# Estimates from a network trained on simulations for materials that may not exist

tetragonal Re2Si5As15W8 [No. 108] | ML-r²SCAN | plasmonic figure of merit −ε′/ε″ at 633 nm 0.0
tetragonal Mn2Ni3Ge [No. 141] | ML-r²SCAN | plasmonic figure of merit −ε′/ε″ at 633 nm 0.1